triclinic Rb2Sc5VSe8S2 (P-1) (T = 300 K) was studied in ML-r2SCAN+rVV10, where its τ_median of heat-conducting phonons equals 7.4 ps.

LiV3Co4Sb4 (I-42m) (at 300 K) was studied in ML-r²SCAN, where its τ_median of heat-conducting phonons equals 24.8 ps.

Cs3AgS2 (Ibam) (at 300 K) was studied in ML-r²SCAN, where its τ_median of heat-conducting phonons equals 7.8 ps.

Within ML-r2SCAN+U, monoclinic BaRh(VO4)F2 (P2_1/c) (T = 300 K) is found to have a τ_median of heat-conducting phonons of 5.3 ps.